# Approximate values from a learned model for known or invented materials (not calculations)

[ML-r2SCAN+rVV10 with HSE06 band edges] Pm-3m CsCl(110) on I4/mmm Sr2TiO4(001): ΔE_v (CsCl relative to Sr₂TiO₄) = -1.84 eV
[ML-r2SCAN+rVV10 with HSE06 band edges] I-42d AgInSe2(101) on R-3m RbSmO2(10-11), fit 2 (remark: 4f levels left out): ΔE_v (AgInSe₂ relative to RbSmO₂) = 0.93 eV
[ML-r2SCAN+rVV10 with HSE06 band edges] tetragonal MgGeP₂(001)/cubic GaP(100) heterojunction: ΔE_v (MgGeP₂ relative to GaP) = -0.31 eV
[ML-r2SCAN+rVV10 with HSE06 band edges] trigonal Cs₂PtC₂(101̄0)/monoclinic ScAl₃N₄(010) [wurtzite (11-20)] heterojunction: ΔE_v (Cs₂PtC₂ relative to ScAl₃N₄) = 3.06 eV
[ML-r2SCAN+rVV10 with HSE06 band edges] cubic SrS(100)/monoclinic AlGa₃N₄(010) [wurtzite (11-20)] heterojunction: ΔE_v (SrS relative to AlGa₃N₄) = 0.13 eV
[ML-r2SCAN+rVV10 with HSE06 band edges] trigonal SrMg₂N₂(0001)/rhombohedral InSe(0001) heterojunction: ΔE_v (SrMg₂N₂ relative to InSe) = 1.00 eV
[ML-r2SCAN+rVV10 with HSE06 band edges] P42/mnm TiO2(110) on P4/mmm K2PdCl4(111), fit 2: ΔE_v (TiO₂ relative to K₂PdCl₄) = -0.78 eV
[ML-r2SCAN+rVV10 with HSE06 band edges] cubic LiCl(100)/triclinic CaGe₂O₅(101̄) heterojunction: ΔE_v (LiCl relative to CaGe₂O₅) = -0.10 eV
[ML-r2SCAN+rVV10 with HSE06 band edges] cubic TlBr(100)/cubic InP(100) heterojunction, lattice match 2: ΔE_v (TlBr relative to InP) = -0.78 eV
[ML-r2SCAN+rVV10 with HSE06 band edges] cubic AgI(110)/orthorhombic GeSe(001) heterojunction: ΔE_v (AgI relative to GeSe) = -0.80 eV
[ML-r2SCAN+rVV10 with HSE06 band edges] cubic Si(100)/cubic Cu₃VSe₄(100) heterojunction: ΔE_v (Si relative to Cu₃VSe₄) = 0.60 eV
[ML-r2SCAN+rVV10 with HSE06 band edges] orthorhombic LaLuO₃(100)/orthorhombic ScAlN₂(010) [wurtzite (10-10)] heterojunction, lattice match 2: ΔE_v (LaLuO₃ relative to ScAlN₂) = -1.89 eV
[ML-r2SCAN+rVV10 with HSE06 band edges] cubic Na₂O(111)/cubic Y₂O₃(110) heterojunction: ΔE_v (Na₂O relative to Y₂O₃) = 0.63 eV
[ML-r2SCAN+rVV10 with HSE06 band edges] Fm-3m LiH(100) on P41212 SiO2(101): ΔE_v (LiH relative to SiO₂) = 3.14 eV
[ML-r2SCAN+rVV10 with HSE06 band edges] InSe(0001) [P6̄m2]/InSe(0001) [P6₃/mmc] heterojunction: ΔE_v (film relative to the substrate) = 0.07 eV
[ML-r2SCAN+rVV10 with HSE06 band edges] monoclinic HfZrO₄(001) [ferroelectric hafnia (100)]/hexagonal AgAlO₂(112̄0) heterojunction: ΔE_v (HfZrO₄ relative to AgAlO₂) = -1.34 eV
[ML-r2SCAN+rVV10 with HSE06 band edges] orthorhombic CaTiO₃(010)/tetragonal CaO₂(001) heterojunction, lattice match 2: ΔE_v (CaTiO₃ relative to CaO₂) = -0.30 eV
[ML-r2SCAN+rVV10 with HSE06 band edges] cubic Na₂S(111)/tetragonal CuInTe₂(001) heterojunction: ΔE_v (Na₂S relative to CuInTe₂) = -0.54 eV
[ML-r2SCAN+rVV10 with HSE06 band edges] tetragonal CuAlTe₂(110)/monoclinic V₂O₅(001) heterojunction: ΔE_v (CuAlTe₂ relative to V₂O₅) = 2.20 eV
[ML-r2SCAN+rVV10 with HSE06 band edges] Fm-3m Li2Te(111) on F-43m AlAs(110): ΔE_v (Li₂Te relative to AlAs) = -0.01 eV
[ML-r2SCAN+rVV10 with HSE06 band edges] cubic Cu₃TaS₄(110)/hexagonal MoSe₂(0001) heterojunction, lattice match 2: ΔE_v (Cu₃TaS₄ relative to MoSe₂) = 0.21 eV
[ML-r2SCAN+rVV10 with HSE06 band edges] cubic CdTe(110)/hexagonal MoTe₂(0001) heterojunction: ΔE_v (CdTe relative to MoTe₂) = -0.31 eV
[ML-r2SCAN+rVV10 with HSE06 band edges] orthorhombic NdBO₃(011)/hexagonal MoSe₂(0001) heterojunction (remark: 4f levels left out): ΔE_v (NdBO₃ relative to MoSe₂) = -0.73 eV
[ML-r2SCAN+rVV10 with HSE06 band edges] Pm-3m KHgF3(110) on I-43d Bi4Si3O12(110): ΔE_v (KHgF₃ relative to Bi₄Si₃O₁₂) = 0.11 eV